At the ML-hybrid DFT (HSE06) level, Sm2SnO5 in Pnma, No. 62 (remark: 4f levels left out) shows a predicted bandgap of 4.4 eV.
At the ML-DFT (r2SCAN) level, Ba3SrSbBrO8 in Cmcm, No. 63 shows an electronic part of the relative permittivity (ε_el) of 3.7.
At the ML-DFT (r2SCAN) level, the (11-20) surface plane of Sc5Zr2Ta3Os10 in R3m, No. 160 shows a work function Φ of 4.4 eV.
At the ML model of a dielectric-dependent hybrid + spin-orbit coupling level, the β-AlGaO3/β-Ga0.5Al1.5O3 heterojunction, pseudomorphic on β-Ga2O3(001) (remark: this method failed a lab check) shows a conduction band offset ΔE_c (positive if lower in the first layer) of 0.4 eV.
According to ML-DFT (r2SCAN), MnAg2Zn in Fm-3m has an intrinsic resistivity at 300 K of 8 μΩ-cm.
According to ML-DFT (r2SCAN), ZrMn2Ni in Cmcm, No. 63 has an intrinsic resistivity at 300 K of 60 μΩ-cm.
According to ML-r²SCAN+rVV10, Pnma SnS(100) on Cmc21 Cs2S3(110) (remark: this method failed a lab check) has an ideal work of separation (W_sep) of 0.3 J/m².
At the ML-DFT (r2SCAN) level, the (001) surface plane of OsZr2O2 in I4/mmm, No. 139 shows a surface energy of 1.2 J/m².
According to ML-r²SCAN+rVV10, Sr4Rh in Cmmm, No. 65 has a formation energy per atom of -0.1 eV/atom.
According to ML-DFT (r2SCAN), largely disordered PdTi on top of amorphous HfO2, with 2 O/nm² at the interface (remark: a learned potential made the glass; this method failed a lab check) has an effective work function (EWF) of 3.8 eV.
According to ML-r²SCAN with HSE06's shift, melt-quenched amorphous As23S9Sb49Se19 (remark: a learned potential made the glass; this method failed a lab check) has a predicted band gap energy by the Tauc method of 0.5 eV.
At the ML-DFT (r2SCAN) level, largely disordered Sc3Pt on top of amorphous HfSiO4, with 7 O/nm² at the interface (remark: a learned potential made the glass) shows a work of separation with slabs frozen at the interface geometry of 2.8 J/m².
At the ML-r²SCAN+rVV10 level, Si2Te11As5 in R-3, No. 148 shows a G of 10 GPa.
At the ML-r²SCAN+rVV10 with HSE06 band edges level, a Pmmn Cu3Sn(001) contact on P63/mmc AgCoO2(10-10) (remark: this method failed a lab check) shows an electron barrier height of 1.1 eV.
At the ML-r²SCAN+U level, UO2Cl2 in Pnma, No. 62 shows an electronic part of the relative permittivity (ε_el) of 3.7.
According to ML-DFT (r2SCAN), BaPd6P2 in Cmcm has a formation energy per atom of -0.7 eV/atom.